Surrogate-model predictions

With estimated r2SCAN, we obtain for the -1 state of interstitial As in SiC in F-43m (3C) a migration barrier of 1.74 eV.
With ML-estimated HSE06, we obtain for migration of interstitial Cr in Al2O3 in R-3c (corundum, charge +1) an activation energy for migration of 3.18 eV.
With estimated r2SCAN, we obtain for interstitially diffusing Pd in charge state +1 in wurtzite BeO a rate-limiting migration barrier of 0.89 eV.